* Zn15SnGe16As8P24 (P-1), (12-2) surface: ML-r²SCAN specific surface energy 0.79 J/m2
* bcc Au, dilute Sc impurity: ML-r²SCAN enthalpy of solution from the pure element -2.49 eV
* rhodium germanide in contact with silicon(111): ML-r²SCAN specific interfacial energy 0.10 J/m2
* ZrCuRbTe3 (P21/m): ML-r²SCAN+rVV10 effective mass of holes 0.49 m_e